Estimates for ideal, clean interfaces

## fcc Pt(111) deposited on hexagonal NiSb(0001)
estimated r2SCAN+rVV10 results
work of separation: 3.85 J/m^2

## cubic Mo3Ga(111) deposited on trigonal SnSe2(0001)
estimated r2SCAN+rVV10 results
remark: this method failed a lab check: work of separation
work of separation: 3.54 J/m^2

## cubic ScB12(110) deposited on tetragonal ZrS(001)
estimated r2SCAN+rVV10 results
work of separation: 1.73 J/m^2

## rhombohedral Ti5Al2C3(0001) deposited on orthorhombic GeF2(100)
estimated r2SCAN+rVV10 results
remark: this method failed a lab check: work of separation
work of separation: 2.86 J/m^2

## tetragonal W5Si3(110) deposited on hexagonal Na3P(0001)
estimated r2SCAN+rVV10 results
remark: this method failed a lab check: work of separation
work of separation: 1.22 J/m^2

## Cr(110) on AlF3(10−10) (rhombohedral trifluoride structure)
estimated r2SCAN+rVV10 results
remark: this method failed a lab check: a work of adhesion's change between two substrates
work of separation: 0.92 J/m^2

## hexagonal WN(10-10) deposited on cubic LaSb(100)
estimated r2SCAN+rVV10 results
work of separation: 1.35 J/m^2

## P6422 TaSi2(10-11) on P-31m Ta2N(10-10)
estimated r2SCAN+rVV10 results
work of separation: 3.73 J/m^2

## P6/mmm NbAu2(10-11) on Pnma BaI2(100)
estimated r2SCAN+rVV10 results
remark: this method failed a lab check: work of separation
work of separation: 0.78 J/m^2

## hexagonal Hf2S(10-12) deposited on fcc Au(100)
estimated r2SCAN+rVV10 results
work of separation: 3.67 J/m^2

## SrVO3(110) with a Be(0001) overlayer
estimated r2SCAN+rVV10 results
remark: this method has passed no lab check, and failed one on pairs that react
work of separation: 1.78 J/m^2

## rhombohedral NaYS2(10-14) deposited on cubic Ba2MgWO6(110)
estimated r2SCAN+rVV10 results
work of separation: 0.96 J/m^2

## P4/mmm CoPt(101) on P42/mnm RuO2(110)
estimated r2SCAN+rVV10 results
work of separation: 1.65 J/m^2

## Cmc21 Ag2GeS3(110) on I41/amd LuVO4(100)
estimated r2SCAN+rVV10 results
work of separation: 0.6 J/m^2

## cubic CoSi(100) deposited on L10 MnPt(001)
estimated r2SCAN+rVV10 results
work of separation: 3.58 J/m^2

## cubic BaMoO3(111) deposited on NaTl-type LiGa(111)
estimated r2SCAN+rVV10 results
work of separation: 1.81 J/m^2

## PtSi(210) with a Tl(0001) overlayer
estimated r2SCAN+rVV10 results
remark: this method has passed no lab check, and failed one on pairs that react
work of separation: 1.33 J/m^2

## tetragonal Sr4P2O(001) deposited on rhombohedral Ba2PCl(10-14)
estimated r2SCAN+rVV10 results
work of separation: 1.01 J/m^2

## A15 Cr3Si(100) deposited on tetragonal CoSn2(110)
estimated r2SCAN+rVV10 results
work of separation: 3.07 J/m^2

## tetragonal NbTe4(110) deposited on cubic antiperovskite Ca3PN(100)
estimated r2SCAN+rVV10 results
remark: this method failed a lab check: work of separation
work of separation: 1.23 J/m^2

## CsCl-type NdZn(110) deposited on tetragonal TiAl3(112)
estimated r2SCAN+rVV10 results
work of separation: 2.42 J/m^2

## S-ended Ti2SC(0001) with an Y(0001) overlayer
estimated r2SCAN+rVV10 results
remark: this method has passed no lab check, and failed one on pairs that react
work of separation: 3.51 J/m^2

## cubic ScPt(110) deposited on fcc Ni(110)
estimated r2SCAN+rVV10 results
work of separation: 3.55 J/m^2

## trigonal Ti3O(10-10) deposited on hexagonal Cd(10-10)
estimated r2SCAN+rVV10 results
work of separation: 2.53 J/m^2